formula, theory, mass density [g/cm3]
"a-Se-Ga-Si (29 at.% Ga and 27 at.% Si, balance Se)", an ML model of a learned potential, 4.10
amorphous silicon tantalum oxide (Si0.72Ta0.28O2.14), an ML model of a learned potential, 3.54
amorphous Sb51La25Al24 oxynitride with 39% N, an ML model of a learned potential, 5.16
"a-Te-Se-Si-As (17 at.% Se, 7 at.% Si and 4 at.% As, balance Te)", an ML model of a learned potential, 5.20
a-Si25.5Al7.9Sc4.1O49.4N13.1, an ML model of a learned potential, 2.66
a-Si-Sc-La-O (cation ratio Si:Sc:La = 77:19:4), an ML model of a learned potential, 2.57
"a-As-Se-Bi (32 at.% Se and 18 at.% Bi, balance As)", an ML model of a learned potential, 4.95
amorphous Te80Cd20 oxynitride with 37% N, an ML model of a learned potential, 4.76
amorphous gallium strontium lanthanum oxide (Ga0.56Sr0.26La0.18O1.37), an ML model of a learned potential, 4.64
a-SiS3, an ML model of a learned potential, 1.79
amorphous lanthanum scandium silicon oxide (La0.4Sc0.35Si0.25O1.625), an ML model of a learned potential, 4.70
a-Si19La17Ti3.6O40.5N20, an ML model of a learned potential, 4.64
amorphous silicon lanthanum magnesium oxide (Si0.47La0.37Mg0.16O1.655), an ML model of a learned potential, 4.20
amorphous Ge36Ga14Al5S45, an ML model of a learned potential, 3.63
"a-Se-Sb-Si-Te (29 at.% Sb, 8 at.% Si and 8 at.% Te, balance Se)", an ML model of a learned potential, 4.73
amorphous Ge15As7Se78, an ML model of a learned potential, 4.02
amorphous strontium silicon magnesium oxide (Sr0.39Si0.39Mg0.22O1.39), an ML model of a learned potential, 3.49
amorphous Al57Si22Mg16Ti5 oxide, an ML model of a learned potential, 2.75
amorphous Si34Ge20Te39Se7, an ML model of a learned potential, 4.33
a-Si34.6Y3.4O37.2N24.8, an ML model of a learned potential, 2.88
"glassy aluminum silicon scandium oxide (Si/(Al+Si+Sc) = 0.35, Sc/(Al+Si+Sc) = 0.23)", an ML model of a learned potential, 2.81
amorphous Sb11Si18S71, an ML model of a learned potential, 2.32
"glassy SiAlTaON (30 at.% Si, 2.8 at.% Al, 1.7 at.% Ta, 59.6 at.% O and 5.9 at.% N)", an ML model of a learned potential, 2.59
amorphous Ga7Te9S63Se21, an ML model of a learned potential, 3.09
"a-S-Ge-Sb (45 at.% Ge and 9 at.% Sb, balance S)", an ML model of a learned potential, 3.82
amorphous silicon yttrium strontium oxide (Si0.54Y0.4Sr0.06O1.74), an ML model of a learned potential, 3.66
amorphous aluminum titanium scandium oxide (Al0.65Ti0.25Sc0.1O1.625), an ML model of a learned potential, 3.44
amorphous Sb85Y15 oxide, an ML model of a learned potential, 4.52
"a-Se-Si-Te (31 at.% Si and 8 at.% Te, balance Se)", an ML model of a learned potential, 3.19
amorphous Si14S86, an ML model of a learned potential, 1.84
amorphous Se72Ta19Sr9 oxide, an ML model of a learned potential, 4.42
amorphous Si64Ti30Y6 oxynitride with 40% N, an ML model of a learned potential, 3.25